| Compound | Functional | Remark | ΔVt [V] |
|---|---|---|---|
| amorphous SiO2/HfO2 with a dipole layer of Ir oxide | ML-r2SCAN meta-GGA | a learned potential made the glass; this method failed a lab check; the HfO2 is largely crystalline | -0.355 |
| amorphous SiO2/HfO2 with an oxide layer of 75% Ga and 25% Ag | ML-r2SCAN meta-GGA | a learned potential made the glass; this method failed a lab check; the HfO2 is largely crystalline | -0.334 |
| amorphous SiO2/HfO2 with a mixed-oxide dipole layer (75% Pr, 25% Dy) | ML-r2SCAN meta-GGA | a learned potential made the glass; this method failed a lab check; the HfO2 is largely crystalline | -0.564 |
| amorphous SiO2/HfO2 with a mixed-oxide dipole layer (50% Ho, 50% Ta) | ML-r2SCAN meta-GGA | a learned potential made the glass; this method failed a lab check; the HfO2 is largely crystalline | -0.150 |
| amorphous SiO2/HfO2 with a mixed-oxide dipole layer (75% Al, 25% Na) | ML-r2SCAN meta-GGA | a learned potential made the glass; this method failed a lab check; the HfO2 is largely crystalline | -0.460 |
| amorphous SiO2/HfO2 with an oxide layer of 75% Gd and 25% In | ML-r2SCAN meta-GGA | a learned potential made the glass; this method failed a lab check; the HfO2 is largely crystalline | -0.368 |
| amorphous SiO2/HfO2 with an oxide layer of 50% Ge and 50% Y | ML-r2SCAN meta-GGA | a learned potential made the glass; this method failed a lab check; the HfO2 is largely crystalline | -0.190 |
| amorphous SiO2/HfO2 with a mixed-oxide dipole layer (75% V, 25% Ag) | ML-r2SCAN meta-GGA | a learned potential made the glass; this method failed a lab check; the HfO2 is largely crystalline | -0.426 |
| amorphous SiO2/HfO2 with a mixed-oxide dipole layer (75% Eu, 25% Ca) | ML-r2SCAN meta-GGA | a learned potential made the glass; this method failed a lab check; the HfO2 is largely crystalline | -0.537 |
| amorphous SiO2–HfO2 dielectric stack whose Be–Li–O interlayer contains 10.9×10¹⁴ cations per square centimetre (50% Be and 50% Li) | ML-r2SCAN meta-GGA | a learned potential made the glass; this method failed a lab check; the HfO2 is largely crystalline | -0.450 |
| amorphous SiO2/HfO2 with a mixed-oxide dipole layer (50% B, 50% Yb) | ML-r2SCAN meta-GGA | a learned potential made the glass; this method failed a lab check; the HfO2 is largely crystalline | -0.196 |
| amorphous SiO2/HfO2 with an oxide layer of 75% Lu and 25% B | ML-r2SCAN meta-GGA | a learned potential made the glass; this method failed a lab check; the HfO2 is largely crystalline | -0.204 |
| amorphous SiO2/HfO2 with a mixed-oxide dipole layer (75% Mo, 25% Cs) | ML-r2SCAN meta-GGA | a learned potential made the glass; this method failed a lab check; the HfO2 is largely crystalline | -0.918 |
| amorphous SiO2/HfO2 with a mixed-oxide dipole layer (75% Ho, 25% Lu) | ML-r2SCAN meta-GGA | a learned potential made the glass; this method failed a lab check; the HfO2 is largely crystalline | -0.314 |
| amorphous SiO2/HfO2 with a mixed-oxide dipole layer (50% Ba, 50% Tl) | ML-r2SCAN meta-GGA | a learned potential made the glass; this method failed a lab check; the HfO2 is largely crystalline | -1.284 |
| amorphous SiO2/HfO2 with an oxide layer of 75% Tc and 25% Ca | ML-r2SCAN meta-GGA | a learned potential made the glass; this method failed a lab check; the HfO2 is largely crystalline | -0.432 |
| amorphous SiO2–HfO2 dielectric stack whose Y–Mg–O interlayer contains 10.9×10¹⁴ cations per square centimetre (50% Y and 50% Mg) | ML-r2SCAN meta-GGA | a learned potential made the glass; this method failed a lab check; the HfO2 is largely crystalline | -0.382 |
| amorphous SiO2/HfO2 with a mixed-oxide dipole layer (50% Nd, 50% P) | ML-r2SCAN meta-GGA | a learned potential made the glass; this method failed a lab check; the HfO2 is largely crystalline | -0.439 |
| amorphous SiO2–HfO2 dielectric stack whose Ba–Gd–O interlayer contains 3.6×10¹⁴ cations per square centimetre (50% Ba and 50% Gd) | ML-r2SCAN meta-GGA | a learned potential made the glass; this method failed a lab check; the HfO2 is largely crystalline | -0.970 |
| amorphous SiO2/HfO2 with a mixed-oxide dipole layer (75% La, 25% B) | ML-r2SCAN meta-GGA | a learned potential made the glass; this method failed a lab check; the HfO2 is largely crystalline | -0.548 |
| amorphous SiO2/HfO2 with a mixed-oxide dipole layer (75% Tb, 25% Y) | ML-r2SCAN meta-GGA | a learned potential made the glass; this method failed a lab check; the HfO2 is largely crystalline | -0.409 |
| amorphous SiO2/HfO2 with a mixed-oxide dipole layer (50% Ag, 50% Sc) | ML-r2SCAN meta-GGA | a learned potential made the glass; this method failed a lab check; the HfO2 is largely crystalline | -0.736 |
| amorphous SiO2/HfO2 with a mixed-oxide dipole layer (75% Sn, 25% Be) | ML-r2SCAN meta-GGA | a learned potential made the glass; this method failed a lab check; the HfO2 is largely crystalline | 0.003 |
| amorphous SiO2/HfO2 with an oxide layer of Ra, at 3.6×10¹⁴ cations/cm² | ML-r2SCAN meta-GGA | a learned potential made the glass; this method failed a lab check; the HfO2 is largely crystalline | -1.120 |